CdNa<sub>2</sub>SiS<sub>4</sub> in I-42m, No. 121 by ML-r²SCAN → maximum longitudinal piezoelectric strain coefficient 18.3 pC/N